Estimates, from a fitted model

# ML-estimated bandgap [electronvolts]; ML-estimated formation enthalpy per atom [eV/atom]; ML-estimated Debye temperature [kelvin]; ML-estimated thermal conductivity [W/(m K)]
Na4Mg(GeS3)2, 3.14, -1.2, 294, 1.1
MnZnSeF, 2.55, -1.5, 251, 2.2
In₀.₉₇Al₀.₀₃N, 1.00, -0.12, 392, 46
Hg₃I₈Rb₂, 2.53, -0.74, 91.4, 0.29
Cs₂AgBiBr₅.₉I₀.₁, 2.16, -1.3, 136, 0.34
Pb₀.₄Cu₀.₂₁Cd₀.₀₉Ba₀.₃MoO₄, 2.19, -2.0, 293, 1.4
Lu₂Se₄Zn, 1.86, -1.7, 219, 2.1
B₀.₂Al₀.₈GaIn₂P₄, 2.06, -0.43, 364, 5.9
CsCuO₄Y₂, 3.12, -2.9, 346, 2.0
FeO₈Sb₂Sm, 2.40, -2.2, 464, 3.6
Nd0.97Sm0.03FeS3, 0.67, -1.5, 309, 1.4
Ni₄O₃, 2.09, -1.0, 464, 23
I₆Rb₂Se, 1.27, -0.72, 109, 0.46
Li₂Ir₀.₄Pb₀.₆O₃, 0.75, -1.6, 354, 2.0
Cs₂NaNd₀.₀₁La₀.₉₉Br₆, 5.44, -2.2, 140, 0.50
MgTa0.6P1.4O6, 4.84, -2.9, 498, 3.8